The numbers that follow are not calculations or measurements: all are machine-learned estimates of what the specified method would give. Some random noise has been added.

The estimated HSE06 prediction for the E_b for neutral pair from neutral constituents (positive if bound) of an As–Si defect pair (As(Se)–Si(Zn)) in zinc monoselenide is about 3.4 eV.
Going by estimated HSE06, the association energy (neutral defects, energy released on pairing) for the (Be(C) + Al(i)) complex in carbon (Fd-3m, cubic) should be about 7.8 eV.
In this work, the complex binding energy (neutral defects, energy cost of separating the pair) for N in an interstitial position complexed with N in an interstitial position (N_i–N_i) in cuprite (cuprous oxide) at the estimated HSE06 level is 3.32 eV.
Question: For C substituting for O adjacent to Nb substituting for Zn in ZnO, what is the pair binding energy (neutral pair from neutral constituents, energy released on pairing) in estimated HSE06? Answer: 3.87 eV.
Within the estimated HSE06 approximation, the binding energy (neutral pair from neutral constituents, isolated defects minus complex) for the Ba(Hf)–C(O) pair in monoclinic HfO₂ takes the value about 2.53 eV.
For an added chromium atom on top of the layer and one palladium atom adsorbed on the sheet on neighbouring sites in monolayer molybdenum diselenide, the pairing energy (isolated neutral defects minus neutral pair, positive if bound) expected from estimated HSE06 is 1.72 eV.
Applied to a pair of adjacent defects in monolayer tungsten diselenide comprising a single tellurium atom replacing Se and the molybdenum adatom, estimated HSE06 gives the pair binding energy (energy of the isolated neutral defects minus that of the neutral pair) as -0.7 eV.
What does estimated HSE06 give for the complex binding energy (neutral defects, energy released on pairing) of a Mo interstitial complexed with an Al interstitial (Mo_i–Al_i) in 3C-gallium phosphide? about 0.7 eV.
With estimated HSE06, the E_bind (neutral pair from neutral constituents, energy cost of separating the pair) for a defect pair of Na at the Sc position and P at the O position in C-type scandium oxide is 2.3 eV.
In the estimated HSE06 description of Ti replacing Zr next to S at an interstitial site in monoclinic zirconium oxide, the E_bind (neutral pair from neutral constituents, positive if bound) is 0.9 eV.
Estimated binding energy (positive if they attract) (between neutral defects) for a defect pair of vanadium incorporated on the lanthanum sublattice and an interstitial silver atom in rhombohedral lanthanum aluminium oxide (estimated HSE06): about 4.16 eV.
